Estimates from a network trained on simulations for real and hypothetical materials (not calculations).

LiCuPaO4 [Imma], Cu–Li antisite pair, charge: 0
functional: ML-r2SCAN
energy cost of swapping two nearby atoms: 0.24 eV